Estimated by a model fitted to DFT

estimated HSE06 predicts that the O_Ti substitutional defect paired with Zr on the Ti sublattice at nearest-neighbour distance in anatase TiO2 (remark: shallow levels aren't counted) has a transition level above valence band (+1/0) of 1.48 eV.